Ca1 Mg1 P2 Sr1 (Cmc21) by ML-HSE06 → estimated band gap 1.73 eV
Bi1 Sb7 (Pm) by ML-HSE06 → estimated band gap 0.00 eV
Ti2Mn3Cu3Sb2Te14 (P-4m2) by ML-HSE06 → estimated band gap 0.00 eV
Pd1 Pt1 Rb4 Sn4 (C2/m) by ML-HSE06 → estimated band gap 0.67 eV
Cu3Sn2Si3P6 (I-43m) by ML-HSE06 → estimated band gap 0.68 eV
Br4 Ce1 F2 In1 (R3) by ML-HSE06 → estimated band gap 3.42 eV
Nb5 Ta3 W10 Zr2 (Fm-3m) by ML-HSE06 → estimated band gap 0.00 eV
Mn1 Sb3 Se8 Y3 (R-3m) by ML-HSE06 → estimated band gap 0.66 eV
CaLa4P5 (Immm) by ML-HSE06 → estimated band gap 0.00 eV
Cl8 Fe6 O26 Sn1 Ti3 V6 (P21/m) by ML-HSE06 → estimated band gap 1.82 eV
Al13 O20 (C2/m) by ML-HSE06 → estimated band gap 0.93 eV
Fe1 Mn7 Se14 Te2 Zn8 (R-3) by ML-HSE06 → estimated band gap 1.91 eV
Au1 Bi2 Br1 (Cm) by ML-HSE06 → estimated band gap 0.00 eV
KSnH3 (P21/m) by ML-HSE06 → estimated band gap 2.55 eV
F6 Pa1 Pu1 (C2/m) by ML-HSE06 → estimated band gap 0.55 eV
B1 Bi1 Cr1 P1 Te6 (P1) by ML-HSE06 → estimated band gap 0.75 eV